These calculated values have been blurred a little, so none is exact.

Note on an Al–As defect pair (Al(Ge)–As(Ge)) in tetragonal GeO2: E_b (neutral defects, positive if bound) with approximate HSE06 is about 4.14 eV.
For the E_b (neutral defects, positive if bound) for Sc on Hf's site next to a vacancy of O in HfO2 (Pca21), the approximate HSE06 value is 3.81 eV.
We consider a Si–O defect pair (Si(Hf)–O(i)) in HfZrO4 (#7, ordered alloy structure), for which the approximate HSE06 E_b (neutral defects, positive if bound) is 1.24 eV.
Approximate HSE06 | C on O's site next to Ta on Hf's site in HfZrO4 (Pc, an ordered alloy) | E_b (neutral defects, positive if bound) | 2.24 eV
If you need the E_b (neutral defects, positive if bound) for a selenium–tungsten divacancy (v(Se)–v(W)) in 2H-WSe2, approximate HSE06 gives about 2.19 eV.
When Ga on In's site next to Mo on In's site in bixbyite In2O3 (Ia-3) is treated with approximate HSE06, the E_b (neutral defects, positive if bound) is about -0.39 eV.
Using approximate HSE06, we find that the E_b (neutral defects, positive if bound) for a vacancy–H defect pair (v(O)–H(i)) in cubic Sc2O3 (remark: the atom fills the vacancy) is 3.15 eV.
In the case of an As–vacancy defect pair (As(B)–v(B)) in cubic BAs, the E_b (neutral defects, positive if bound) from approximate HSE06 is about 2.25 eV.
Here the E_b (neutral defects, positive if bound) for a F–vacancy defect pair (F(O)–v(Mg)) in MgO is given by approximate HSE06 as about 6.65 eV.
If approximate HSE06 is used for F on O's site next to Ga on Zr's site in monoclinic ZrO2 (P21/c), the resulting E_b (neutral defects, positive if bound) is about 4.86 eV.
Q: What is the approximate HSE06 E_b (neutral defects, positive if bound) for an O–Zn defect pair (O(As)–Zn(Ga)) in GaAs? A: about 1.71 eV.
The E_b (neutral defects, positive if bound) obtained with approximate HSE06 for a Ca–Sr defect pair (Ca(Zr)–Sr(Zr)) in monoclinic ZrO2 (remark: the host may rearrange around Ca_Zr–Sr_Zr(0); the host may rearrange around Ca_Zr(0); the host may rearrange around Sr_Zr(0)) is about 1.42 eV.
Checked the approximate HSE06 E_b (neutral defects, positive if bound) for Ga on Zn's site next to Zn on Ga's site in InGaZnO4 (P2/m, an ordered alloy) and got 2.7 eV.
